orthorhombic Ag2CrO4 [Cmcm] / ML-r2SCAN meta-GGA / constant-volume specific heat capacity at 298 K: 0.42 kJ/(kg K)
trigonal InCsScF6 [P312] / ML-r²SCAN+U / constant-volume specific heat capacity at 298 K: 0.50 kJ/(kg K)
Ga2FeS5 [P21] / ML-r²SCAN+rVV10 / constant-volume specific heat capacity at 298 K: 0.50 kJ/(kg K)
NaNbS2 [P63/mmc] / ML-r2SCAN meta-GGA / constant-volume specific heat capacity at 298 K: 0.49 kJ/(kg K)
hexagonal K2BaAuBO3 [P6_3/mmc] / ML-r2SCAN meta-GGA / constant-volume specific heat capacity at 298 K: 0.34 kJ/(kg K)
Nd3GdAl4O12 [Pm] / ML-r2SCAN meta-GGA / constant-volume specific heat capacity at 298 K: 0.41 kJ/(kg K)
orthorhombic Li2SrSiO4 [Pmn2_1] / ML-r2SCAN meta-GGA / constant-volume specific heat capacity at 298 K: 0.72 kJ/(kg K)
triclinic NiV2Mo2O10 [P-1] / ML-r²SCAN+U / constant-volume specific heat capacity at 298 K: 0.53 kJ/(kg K)